Output of a DFT surrogate for real and hypothetical materials (not simulated directly)

With ML-r2SCAN meta-GGA, we obtain for Zr4Cu2Zn3 (C2/m) a bulk modulus (K) of 110 GPa.
With ML-r2SCAN meta-GGA, we obtain for SrMgRh4 (F-43m) a bulk modulus (K) of 137 GPa.
With ML-r2SCAN meta-GGA, we obtain for FeNiAl (P3m1) a bulk modulus (K) of 168 GPa.
With ML-r2SCAN meta-GGA, we obtain for YScAuZn (F-43m) a bulk modulus (K) of 88 GPa.
Calculations on Sc3Co4Si4 (Immm) with ML-r2SCAN meta-GGA yield a bulk modulus (K) of 146 GPa.
With ML-r2SCAN meta-GGA, we obtain for HfZnGe (P-62m) a bulk modulus (K) of 130 GPa.
Calculations on Zr6OTa2 (Pnnm) with ML-r2SCAN meta-GGA yield a bulk modulus (K) of 125 GPa.
With ML-r2SCAN meta-GGA, we obtain for Ru2GeP (Cmcm) a bulk modulus (K) of 215 GPa.